crystal, symmetry, method, remark, result
Hf5Os6Ge2, No. 139, ML-GGA-PBEsol, -, shear modulus of elasticity 115 GPa
"zinc sulfide/Hg0.5Zn0.5S, coherently strained to (001)-oriented InP", -, ML-HSE06 with spin–orbit coupling, this method failed a lab check, Ec(Hg0.5Zn0.5S) - Ec(ZnS) -1.01 eV
rhenium in tantalum at 750 K, -, ML-r²SCAN, -, ΔG_seg (bulk → GB) -0.14 eV
KCeSe4, No. 125, ML-r²SCAN+rVV10, -, average electron effective mass 1.58 m0